# Approximate values from a learned model (not simulated directly)

ML-r2SCAN+rVV10 with HSE06 band edges run on CdTe [F-43m], N on Te's site (remark: further charges may be stable) finished: E(0/-1) - E_VBM = 0.06 eV
ML-r2SCAN+rVV10 with HSE06 band edges run on face-centered cubic Al(110)/cubic SnF₃(111) interface (remark: this method failed a lab check) finished: Schottky barrier to the conduction band = 0.78 eV
ML-r²SCAN run on Rh₆ThSc₅ [P1], V_Rh⁰ defect, Rh-rich regime finished: E_f = 1.81 eV
ML-r²SCAN run on a-BaSiON (23.8 at.% Ba, 21.1 at.% Si, 33.6 at.% O and 21.5 at.% N) (remark: a learned potential made the glass) finished: predicted gap with tail states = 2.40 eV